Estimates, from a fitted model

Columns: ML-estimated volume per atom [Å³/atom]; ML-estimated heat conductivity [W/(m K)]; ML-estimated hardness [GPa]
Sr3Ho2Cl2O5: 18.21 2.2 3.5
MnTl2P2H2O8F2: 13.34 1.0 2.4
GdTi2O4: 11.86 3.3 10
Ca0.45Sr0.55MoO4: 13.85 3.1 3.7
AsSi4H8ONCl4: 17.32 1.6 1.3
BH5S5ClFeI4: 22.1 1.3 1.4
YLi6Sr2Mn2P7: 18.42 2.0 4.2
Ba3Yb2O5I2: 22.4 2.0 4.1
NaDy2F5: 14.32 7.5 3.8
RbSiB3O7: 12.00 3.2 9
AgZn4ClO4: 14.34 2.2 2.8
Cs2C2S3I4 (P2_1/c, No. 14): 35.2 0.61 0.64
AsInTe3: 29.7 0.65 1.1
PrBSSeO: 21.7 1.8 3.7
Cs2Ta3AgI15Cl3: 39.0 0.38 0.9
PtCs2Se3: 34.2 0.74 1.2
Mn8Te3O22: 10.66 8 11
Cs2SnH6Se12: 24.4 0.58 0.9
Yb5Mg5Al12Fe4Si6: 17.10 2.2 6.6
CaNaZr2F11: 14.22 1.5 3.5
Cs3As4Au: 36.2 0.60 1.5
NiH5SeO2 (P4/mmm, No. 123): 10.42 2.1 1.8
K5Cr2Te6: 36.2 0.9 1.0
LiCa3H6Te8O24 (R-3, No. 148): 13.69 1.1 3.7
Ba3(VS4)(VO4): 21.4 1.2 2.9
(NHg4)2LiCoF6: 17.25 0.8 1.7
Yb2Na2In2O7: 13.19 3.6 7.5
Cs3Fe2O4: 21.3 1.8 2.3
Ca3HfZr2S9: 21.8 1.5 3.2
SmNiP3: 16.93 4.2 8
Li2LaO3: 12.02 3.3 4.7
Cs2CrBr4: 37.8 0.55 0.72